Machine-learning estimates, not calculations

At the ML-estimated r²SCAN+rVV10 level, a film of tetragonal Nb5Se4 (110) on tetragonal Pr2O2Te (101) (remark: this method failed a lab check: work of separation) shows a work of separation of 0.76 J/m².

At the ML-estimated r²SCAN+rVV10 level, a film of cubic KMgH3 (100) on tetragonal BaTe3 (001) shows a work of separation of 0.53 J/m².

According to ML-estimated r²SCAN+rVV10, Pm-3n V3Si(111) on P6/mmm BaAg5(0001) has a work of separation of 2.6 J/m².

According to ML-estimated r²SCAN+rVV10, a film of orthorhombic CrB4 (100) on cubic Ir (100) has a work of separation of 6.41 J/m².

According to ML-estimated r²SCAN+rVV10, a film of tetragonal Sn (110) on rhombohedral Y2C (0001) has a work of separation of 2.39 J/m².

At the ML-estimated r²SCAN+rVV10 level, a film of cubic Cr3Si (110) on tetragonal MnO2 (110) (remark: this method failed a lab check: work of separation) shows a work of separation of 3.76 J/m².

According to ML-estimated r²SCAN+rVV10, a film of orthorhombic MoP2 (010) on tetragonal Bi2MgO6 (100) (remark: this method failed a lab check: work of separation) has a work of separation of 3.53 J/m².

According to ML-estimated r²SCAN+rVV10, a film of cubic Co2FeAl (110) on cubic Ge (110) (remark: this method failed a lab check: work of separation) has a work of separation of 2.99 J/m².

According to ML-estimated r²SCAN+rVV10, a film of rhombohedral Ni3S2 (21-31) on hexagonal Ti3Al (10-10) has a work of separation of 3.4 J/m².

At the ML-estimated r²SCAN+rVV10 level, a film of cubic Ta (110) on cubic V3Sn (100) shows a work of separation of 4.19 J/m².

According to ML-estimated r²SCAN+rVV10, a film of cubic SrMg (111) on rhombohedral CaGa2As2 (10-14) (remark: this method failed a lab check: work of separation) has a work of separation of 1.22 J/m².

At the ML-estimated r²SCAN+rVV10 level, P4/nmm BaHI(001) on P42/mnm FeF2(110) shows a work of separation of 0.69 J/m².

According to ML-estimated r²SCAN+rVV10, a film of tetragonal Mo2N (100) on rhombohedral KYS2 (10-14) (remark: this method failed a lab check: work of separation) has a work of separation of 1 J/m².

According to ML-estimated r²SCAN+rVV10, I4/mmm In(110) on C2/c Ta2O5(110) (remark: this method failed a lab check: work of separation) has a work of separation of 0.81 J/m².

According to ML-estimated r²SCAN+rVV10, P63/mmc Sr(10-10) on Pm-3n V3Sn(100) has a work of separation of 1.83 J/m².

According to ML-estimated r²SCAN+rVV10, the Ce (001)/Al-terminated LiAlO2 (101) (γ-LiAlO2 type) interface (remark: this method failed a lab check: a work of adhesion's change between two substrates) has a work of separation of 2.25 J/m².

According to ML-estimated r²SCAN+rVV10, a film of cubic CoSi (110) on monoclinic Ga2Se3 (010) (remark: this method failed a lab check: work of separation) has a work of separation of 0.95 J/m².

According to ML-estimated r²SCAN+rVV10, R-3m Sb2Te3(0001) on P312 SrGeTeO6(11-22) has a work of separation of 0.36 J/m².

At the ML-estimated r²SCAN+rVV10 level, a film of hexagonal Zr (0001) on tetragonal Pd4S (100) shows a work of separation of 4.74 J/m².

According to ML-estimated r²SCAN+rVV10, Sn(100) on C(001) (diamond structure) (remark: this method failed its lab check) has a work of separation of 1.9 J/m².

According to ML-estimated r²SCAN+rVV10, a film of tetragonal Ta5Si3 (110) on hexagonal ThNi2 (10-11) has a work of separation of 3.79 J/m².

According to ML-estimated r²SCAN+rVV10, P63mc AlN(10-10) on Pnma PbBr2(001) has a work of separation of 0.65 J/m².

At the ML-estimated r²SCAN+rVV10 level, a film of orthorhombic Y4C5 (110) on cubic Rh (110) shows a work of separation of 3.48 J/m².

According to ML-estimated r²SCAN+rVV10, a film of tetragonal Ta5Si3 (101) on orthorhombic Si2N2O (100) (remark: this method failed a lab check: work of separation) has a work of separation of 3.33 J/m².

At the ML-estimated r²SCAN+rVV10 level, a film of orthorhombic IrSi (101) on orthorhombic SrCaGe (001) (remark: this method failed a lab check: work of separation) shows a work of separation of 1.94 J/m².

According to ML-estimated r²SCAN+rVV10, a film of cubic Ir3Ge7 (110) on cubic TbMg (110) has a work of separation of 2.61 J/m².

According to ML-estimated r²SCAN+rVV10, a film of hexagonal Hf2S (10-12) on cubic ZrRu (100) has a work of separation of 5.04 J/m².

At the ML-estimated r²SCAN+rVV10 level, a film of monoclinic Pt6Si5 (001) on hexagonal Lu (0001) shows a work of separation of 4.59 J/m².

At the ML-estimated r²SCAN+rVV10 level, P63/mcm Y5Ge3(10-10) on P42/mnm GeO2(110) (remark: this method failed a lab check: work of separation) shows a work of separation of 2.76 J/m².

At the ML-estimated r²SCAN+rVV10 level, P21212 Pd7Se4(110) on Fm-3m Be2C(111) (remark: this method failed a lab check: work of separation) shows a work of separation of 1.6 J/m².

According to ML-estimated r²SCAN+rVV10, C2/c Cu6Sn5(100) on P63/mmc Ru(0001) has a work of separation of 3.14 J/m².

According to ML-estimated r²SCAN+rVV10, a film of tetragonal NbPd3 (112) on cubic LaPt2 (111) has a work of separation of 3.38 J/m².